Machine-learning estimates for known or invented materials (not calculations)

We ran ML-r²SCAN+rVV10 on tetragonal lead titanate (100) covered by cubic sodium chloride (100) (remark: this method failed a lab check) and found that its work of separation (WoS) is 0.81 J m⁻².
We ran ML-r²SCAN+rVV10 on tetragonal calcium peroxide (001) covered by cubic ZrRh$_{3}$(100) (remark: this method failed a lab check) and found that its work of separation (WoS) is 5.71 J m⁻².
When P63/mmc YSF(0001) on R3m Ga3PO7(11-20) is calculated with ML-r²SCAN+rVV10 (remark: this method failed a lab check), the work of separation (WoS) is 1.73 J m⁻².
When monoclinic Bi$_{2}$In$_{4}$S$_{9}$(101) covered by cubic scandium antimonide (100) is calculated with ML-r²SCAN+rVV10 (remark: this method failed a lab check), the work of separation (WoS) is 0.51 J m⁻².
When orthorhombic silver metasilicate (010) covered by monoclinic germanium disulfide (001) is calculated with ML-r²SCAN+rVV10 (remark: this method failed a lab check), the work of separation (WoS) is 0.54 J m⁻².
We ran ML-r²SCAN+rVV10 on tetragonal copper gallium diselenide (101) covered by rhombohedral magnesium titanate (10-14) (remark: this method failed a lab check) and found that its work of separation (WoS) is 0.60 J m⁻².
We ran ML-r²SCAN+rVV10 on Pnnm CaBr2(010) on P4/mbm Hf3Si2(111) (remark: this method failed a lab check) and found that its work of separation (WoS) is 0.97 J m⁻².
We ran ML-r²SCAN+rVV10 on Ibam SiSe2(010) on F-43m LuNiSb(110) (remark: this method failed a lab check) and found that its work of separation (WoS) is 0.81 J m⁻².
When P63mc ZnO(0001)A on Pm-3m BaSnO3(110) is calculated with ML-r²SCAN+rVV10 (remark: this method failed a lab check), the work of separation (WoS) is 2.10 J m⁻².
We ran ML-r²SCAN+rVV10 on orthorhombic perovskite barium titanate (100) covered by orthorhombic titanium monosilicide (110), coincidence cell 2 (remark: this method failed a lab check) and found that its work of separation (WoS) is 1.79 J m⁻².
When rhombohedral thallium bismuth sulfide (10-14) covered by L12-ordered CuAu$_{3}$(110) is calculated with ML-r²SCAN+rVV10 (remark: this method failed a lab check), the work of separation (WoS) is 1.36 J m⁻².
We ran ML-r²SCAN+rVV10 on tetragonal BaCu$_{2}$O$_{2}$(001) covered by tetragonal HfSiS(001) (remark: this method failed a lab check) and found that its work of separation (WoS) is 0.74 J m⁻².
We ran ML-r²SCAN+rVV10 on α-W(110) covered by orthorhombic potassium sulfate (001) (remark: this method failed a lab check) and found that its work of separation (WoS) is 0.62 J m⁻².
We ran ML-r²SCAN+rVV10 on orthorhombic cesium lead bromide (010) covered by hexagonal Hf$_{5}$Si$_{3}$(10-10), coincidence cell 2 (remark: this method failed a lab check) and found that its work of separation (WoS) is 1.81 J m⁻².
We ran ML-r²SCAN+rVV10 on orthorhombic gold(III) oxide (110) covered by cubic Ba$_{3}$SnO(100) (remark: this method failed a lab check) and found that its work of separation (WoS) is 4.12 J m⁻².
We ran ML-r²SCAN+rVV10 on C11b TaNi$_{2}$(110) covered by hexagonal zirconium(0001) (remark: this method failed a lab check) and found that its work of separation (WoS) is 4.37 J m⁻².
We ran ML-r²SCAN+rVV10 on cubic lithium sulfide (110) covered by cubic pyrochlore calcium pyrotantalate (110) (remark: this method failed a lab check) and found that its work of separation (WoS) is 0.73 J m⁻².
When pyroxene-type BiGaO$_{3}$(001) covered by cubic gallium arsenide (100) is calculated with ML-r²SCAN+rVV10 (remark: this method failed a lab check), the work of separation (WoS) is 1.13 J m⁻².
When tetragonal InGaP$_{2}$(100) [zincblende (110)] covered by rhombohedral zirconium dichloride (0001) is calculated with ML-r²SCAN+rVV10 (remark: this method failed a lab check), the work of separation (WoS) is 0.18 J m⁻².
We ran ML-r²SCAN+rVV10 on antifluorite potassium telluride (110) covered by chalcopyrite copper aluminum ditelluride (001) (remark: this method failed a lab check) and found that its work of separation (WoS) is 0.39 J m⁻².
When hexagonal SrAgP(10-10) covered by hexagonal SrP(10-10) is calculated with ML-r²SCAN+rVV10 (remark: this method failed a lab check), the work of separation (WoS) is 1.23 J m⁻².
We ran ML-r²SCAN+rVV10 on orthorhombic calcium sulfate (010) covered by MAX-phase Ti$_{2}$GaN(10-10) (remark: this method failed a lab check) and found that its work of separation (WoS) is 0.34 J m⁻².
When I4/mmm Ca2ZnN2(001) on R-3c TeO3(10-11) is calculated with ML-r²SCAN+rVV10 (remark: this method failed a lab check), the work of separation (WoS) is 2.81 J m⁻².
We ran ML-r²SCAN+rVV10 on hexagonal molybdenum diselenide (0001) covered by hexagonal cadmium(0001) (remark: this method failed a lab check) and found that its work of separation (WoS) is 0.46 J m⁻².